crystal  space group  system  method  remark  result
MnBiSe2Br  P4/nmm  (001) surface  ML-r²SCAN+rVV10  -  IP 5.57 eV
Y7Sc7O10F22  No. 14  -  ML-r²SCAN  -  compression modulus 128 GPa
MoN2  No. 194  sulfur dopant on a nitrogen site  ML-HSE  further charges may be stable  donor level (+/0) above Ev 1.48 eV
Ni5SnSi2O8I4  No. 1  -  ML-r²SCAN  -  shear modulus G 17.3 GPa
BaLaZnTl  No. 216  -  ML-r²SCAN  -  compression modulus 35.3 GPa
In0.25Al0.4375Ga0.3125As/InxAl1−xAs (x = 0.25), pseudomorphic on InP(110)  -  -  ML-HSE06 + SOC  this method failed a lab check  VBO (In0.25Al0.4375Ga0.3125As − In0.25Al0.75As) 0.16 eV
Al0.0625Ga0.9375As0.1875P0.8125/Al0.6875Ga0.3125P on GaAs(110)  -  -  ML-HSE06 + SOC  this method failed a lab check  CBO (Al0.6875Ga0.3125P − Al0.0625Ga0.9375As0.1875P0.8125) -0.21 eV
crystalline AgIr on amorphous ZrO2  -  -  ML-r²SCAN  a learned potential made the glass  work of separation W_sep without relaxation 1.10 J/m2